Machine-learning estimates, not calculations

| crystal | theory | remark | work of separation (WoS) [J m-2] |
|---|---|---|---|
| MgTiO3(10-14) with a NiSb2(010) overlayer | estimated r²SCAN+rVV10 | this method failed a lab check: work of separation | 0.49 |